Values estimated by a neural network (not first-principles results).

Task: estimate the ML-r2SCAN meta-GGA result for Hf₆Mg₄Al₉In₂ (space group P1).
Answer: imaginary dielectric function ε2 (interband only) at 0.5 eV 60

Task: estimate the ML-r2SCAN+rVV10 result for monoclinic HfZrO₄(001) [ferroelectric hafnia (100)] with a rhombohedral MgCN₂(112̄0) overlayer.
Answer: shortest interfacial contact distance 2.00 angstrom